# Output of a DFT surrogate for possibly hypothetical materials (not first-principles results)

ML-r²SCAN+rVV10 run on La2BN (C2/m), (40-1) surface finished: E_vac − E_F = 2.62 eV
ML-RPBE run on Hf5Zr5Ga2Sb3As2 (No. 38), (100)-oriented surface finished: hydrogen adsorption energy calculated with the RPBE functional = -0.99 eV